* CsHfAs2IrSe8 (Pmc21, no. 26), 300 K: ML-DFT (r2SCAN) kL (no isotope scattering) 0.56 W/m·K
* P4/nmm Bi2OS2(001) on R-3m Al4C3(0001): ML-r²SCAN+rVV10 (remark: this method failed a lab check) interface separation energy 0.57 J m⁻²